Properties predicted by machine learning for possibly hypothetical materials (not simulated directly):

Crystal & Symmetry & Functional & Predicted band gap [eV] \\
\hline
CuKMgS2 & No. 13 & ML-DD-r2SCANH & 4.2 \\
Ag2HgGeTe3Se & Cm & ML-HSE06 with spin-orbit coupling & 0.3 \\
Ga2O5Zr & No. 62 & ML-G0W0 with spin-orbit coupling & 5.0 \\
RbYHf2O6 & C2/m & ML-DFT-HSE06 & 5.8 \\
ZnHfV2O8 & P2/c & ML-DFT-HSE06 & 3.8 \\
Br4La8O3 & No. 82 & ML-DFT-HSE06 & 0.0 \\
Co4K3O8Rb & No. 13 & ML-GW (G0W0 from r2SCAN) & 2.0 \\
AlO3Sn & No. 162 & ML-evGW0 & 4.9 \\
CaTe3Zn2 & No. 6 & ML-DFT-HSE06 & 2.3 \\
Cl6CrLiMg & No. 149 & ML-DFT-HSE06 & 4.0 \\
AsCsMn4Te3 & No. 38 & ML-G0W0 with spin-orbit coupling & 2.1 \\
KLi3O5Ti & No. 12 & ML-DFT-HSE06 & 4.9 \\
C32H34N4O6 & No. 2 & ML-DFT-HSE06 & 3.2 \\
P6Rh4Sr & No. 14 & ML-DFT-HSE06 & 0.0 \\
LaNa3Pu3S8 & No. 166 & ML-DFT-HSE06 & 0.1 \\
AlBa3BiSb4 & No. 166 & ML-GW (G0W0 from r2SCAN) & 0.8 \\